Estimates, from a fitted model

# ML-estimated enthalpy of formation [eV per atom]; ML-estimated total thermal conductivity [W/(m K)]; ML-estimated mean atomic volume [Å^3]; ML-estimated Debye temperature Θ_D [K]
PtEr, -1.2 29.9 21 210
Mn₅EuC₆, -0.15 8.3 10.4 558
RhBr₃, -0.59 1.96 26 164
YBrO, -3.3 3.88 20 261
LuBr₃, -2.1 1.48 33 136
Sr₅Sb₃F, -1.7 1.04 31 229
CaK₂F₄, -3.5 3.29 17.6 366
TaSb, -0.24 10.1 21 300